Estimates for ideal, clean interfaces

When P63/mmc Ta2GaC(0001)/Fm-3m Co2FeGa(111) is calculated with estimated r2SCAN+rVV10, the work of separation is 5.46 J m⁻².
When Pm-3m TiRu(110)/Pm-3m Na3OCl(110) is calculated with estimated r2SCAN+rVV10 (remark: this method failed a lab check: work of separation), the work of separation is 1.45 J m⁻².
When Pm-3m TiRu(111)/Fd-3m TiW(111) [bcc (111)] is calculated with estimated r2SCAN+rVV10, the work of separation is 6.88 J m⁻².
When R-3m MgB9N(10-11)/P42/mnm MgF2(101) is calculated with estimated r2SCAN+rVV10, the work of separation is 0.81 J m⁻².